ML-r2SCAN+rVV10 gives KRb3Cs2Br6 in C2/m, #12 a hole effective mass of 4.4 m₀.